{"formula": "CrCoAlB2", "sg": "Amm2", "xc": "ML-r²SCAN", "largest spin moment within a sphere [μB]": 0.88}